Cs2CuCdF6 (P-1)
functional: ML-r2SCAN+rVV10
effective mass of electrons: 14.4 m_e